Surrogate-model predictions for possibly hypothetical materials.

Compound  Theory  Remark  Static relative permittivity
amorphous Sn68Al32 oxide  ML-r²SCAN  a learned potential made the glass  13.1
amorphous 29.9Nb$_{2}$O$_{5}$-37.7HfO$_{2}$-27.3BaO-5.2TiO$_{2}$ (mol%)  ML-r²SCAN  a learned potential made the glass  18.0
amorphous Ga$_{37.2}$Lu$_{2.8}$O$_{60}$  ML-r²SCAN  a learned potential made the glass  11.5
amorphous Nb$_{24.5}$Al$_{5.7}$O$_{69.8}$  ML-r²SCAN  a learned potential made the glass  18.9
amorphous As51Ge16Ca33  ML-r²SCAN  a learned potential made the glass  16.3
amorphous Zr$_{23.2}$Sn$_{5.8}$W$_{3.2}$O$_{67.7}$  ML-r²SCAN  a learned potential made the glass  20.3
amorphous indium-antimony-tellurium-selenium (9 at.% In, 10 at.% Sb, 42 at.% Te and 39 at.% Se)  ML-r²SCAN  a learned potential made the glass  29.8
a-Al$_{0.74}$B$_{0.26}$O$_{0.814}$N$_{0.458}$  ML-r²SCAN  a learned potential made the glass  8.1
amorphous Sn35In34Al25Si6 oxide  ML-r²SCAN  a learned potential made the glass  13.1
amorphous silicon-antimony-tellurium (74 at.% Si, 8 at.% Sb and 18 at.% Te)  ML-r²SCAN  a learned potential made the glass  15.8
amorphous La$_{35.4}$Ba$_{5.8}$O$_{58.8}$  ML-r²SCAN  a learned potential made the glass  24.3
amorphous Hf$_{26}$Si$_5$Zr$_{2.3}$O$_{66.7}$  ML-r²SCAN  a learned potential made the glass  16.5
amorphous B$_{20}$Si$_{10.4}$Ta$_{5.4}$O$_{64.2}$  ML-r²SCAN  a learned potential made the glass  5.10
amorphous tin-germanium-tellurium (51 at.% Sn, 15 at.% Ge and 34 at.% Te)  ML-r²SCAN  a learned potential made the glass  36.2
amorphous Hf55Ta45 oxide  ML-r²SCAN  a learned potential made the glass  18.7
amorphous Mg52Sb48 oxide  ML-r²SCAN  a learned potential made the glass  12.8
amorphous In36As22Al21Ga21 oxide  ML-r²SCAN  a learned potential made the glass  11.8
amorphous Si$_{14.3}$P$_{11.6}$Ba$_{8.2}$O$_{65.9}$  ML-r²SCAN  a learned potential made the glass  6.70
amorphous Al$_{22.8}$Nb$_{9.3}$Ti$_{3.6}$O$_{64.4}$  ML-r²SCAN  a learned potential made the glass  13.8
amorphous Ga$_{23.5}$Al$_{17.7}$O$_{52.9}$N$_{5.9}$  ML-r²SCAN  a learned potential made the glass  10.4
amorphous Zr87P13 oxide  ML-r²SCAN  a learned potential made the glass  20.2
amorphous B$_{20}$Si$_{15.5}$K$_{2.3}$O$_{62.2}$  ML-r²SCAN  a learned potential made the glass  4.01
amorphous Y$_{23.8}$Sc$_{12.5}$Hf$_{2.9}$Zr$_{2.5}$O$_{43.6}$N$_{14.5}$  ML-r²SCAN  a learned potential made the glass  21.3
amorphous Ge51Al26B16Bi7 oxide  ML-r²SCAN  a learned potential made the glass  7.04